Every entry in this file is a machine-learned estimate of what the listed functional would return, not a calculated or measured result. Some random noise has been added.

For reference, the surrogate r2SCAN+rVV10 relaxed separation work for the Y(0001)/YF3(010) (β-YF3 structure) interface after the addition of 3.6 atoms/nm² of F (remark: this method failed a lab check: a work of adhesion's change between two substrates) is 0.9 J/m².
In surrogate r2SCAN+rVV10, the relaxed film-substrate work of separation associated with Ir(111) on ZnTiO3(0001) (ilmenite structure) with O at 6.8 atoms per nm² between them (remark: this method failed a lab check: a work of adhesion's change between two substrates) is 0.4 J/m2.
The relaxed interfacial work of separation that surrogate r2SCAN+rVV10 assigns to K(110) on TiAl-ended Ti3AlC(001) (antiperovskite structure) with 1 ML of Ti trapped beneath the film (remark: this method has passed no lab check, and failed one on pairs that react) is 0.7 J/m².
We consider the Rh(111)/baddeleyite-type ZrO2(-111) stack with 8.3 atoms of F per square nanometre between the layers (remark: this method failed a lab check: a work of adhesion's change between two substrates), for which the surrogate r2SCAN+rVV10 relaxed interfacial work of separation is 1.80 J/m².
In this work, the film-substrate work of separation (including relaxation, with the impurity remaining on the surface where it is more stable) for the W(110)-on-HfO2(110) (polar orthorhombic hafnia structure) interface carrying S at 0.50 monolayer coverage (remark: this method failed a lab check: a work of adhesion's change between two substrates) at the surrogate r2SCAN+rVV10 level is 0.66 J/m².
For the relaxed separation work of the Au(111)/B-ended ReB2(0001) (rhenium diboride structure) stack with 0.29 ML of C between the layers (remark: this method has passed no lab check, and failed one on pairs that react), surrogate r2SCAN+rVV10 yields 1.0 J/m2.
The surrogate r2SCAN relaxed separation work for Pd(001) in contact with PtCoO2(01-12) (delafossite structure) across an interface containing Cr at 0.67 monolayer coverage (remark: not checked against measurements) is 2.37 J/m2.
For an interface holding C impurities at 7.1e14 cm⁻² between Ta(110) and rock salt-type MgO(001) (remark: not checked against measurements), we find the surrogate r2SCAN work of adhesion (energy per area to part the interface into relaxed surfaces, leaving the impurity where the energy is lower) to be 0.8 J/m².
What does surrogate r2SCAN give for the interfacial work of separation (both surfaces relaxed, impurity retained by the one that binds it more strongly) of the Cu(111)/shcherbinaite-type V2O5(001) interface after the addition of 9.8 atoms of C per square nanometre (remark: not checked against measurements)? 0.3 J/m2.
With exchange and correlation described by surrogate r2SCAN+rVV10, the relaxed adhesion energy (work per area to split the interface, minimized over which surface keeps the impurity) for Rh(001) bonded to δ-MoN-type MoN(10-11) with Cl impurities at 5.8e14 cm⁻² in between (remark: this method has passed no lab check, and failed one on pairs that react) is 0.90 J/m².
